# Output of a DFT surrogate for known or invented materials

Calculations on cubic CoS2(100)/tetragonal CoGa3(100) with ML-r2SCAN+rVV10 (remark: this method failed a lab check) yield a work of separation of 1.4 J m-2. Calculations on hexagonal Sc5Si3(10-10)/cubic SmRh(111) with ML-r2SCAN+rVV10 (remark: this method failed a lab check) yield a work of separation of 3.5 J m-2. Calculations on hexagonal MnBi(10-10)/orthorhombic BaB2Se6(001) with ML-r2SCAN+rVV10 (remark: this method failed a lab check) yield a work of separation of 0.4 J m-2. Calculations on Pmmn Ag3Sn(100) on Fm-3m GeTe(110) with ML-r2SCAN+rVV10 (remark: this method failed a lab check) yield a work of separation of 0.8 J m-2. Calculations on triclinic Ca2V2O7(100)/trigonal SiO2(01-11) with ML-r2SCAN+rVV10 (remark: this method failed a lab check) yield a work of separation of 1.6 J m-2. With ML-r2SCAN+rVV10, we obtain for tetragonal MnPt(110)/cubic GaAs(100), coincidence cell 2 (remark: this method failed a lab check) a work of separation of 2.3 J m-2. With ML-r2SCAN+rVV10, we obtain for trigonal Ba3MgNb2O9(0001)/tetragonal HfSiS(001) (remark: this method failed a lab check) a work of separation of 0.5 J m-2. With ML-r2SCAN+rVV10, we obtain for Fm-3m Pt(100) on P-3m1 BaMg2P2(10-11) (remark: this method failed a lab check) a work of separation of 2.3 J m-2. Calculations on orthorhombic SrRuO3(010)/monoclinic CuAl(001) with ML-r2SCAN+rVV10 (remark: this method failed a lab check) yield a work of separation of 4.0 J m-2. With ML-r2SCAN+rVV10, we obtain for tetragonal YB4(110)/cubic BaS(100), coincidence cell 2 (remark: this method failed a lab check) a work of separation of 1.3 J m-2. Calculations on R-3c AlF3(11-20) on Pnnm FeSe2(101) with ML-r2SCAN+rVV10 (remark: this method failed a lab check) yield a work of separation of 0.5 J m-2. With ML-r2SCAN+rVV10, we obtain for monoclinic BiS2(10-1)/cubic C(110), coincidence cell 3 (remark: this method failed a lab check) a work of separation of 1.9 J m-2.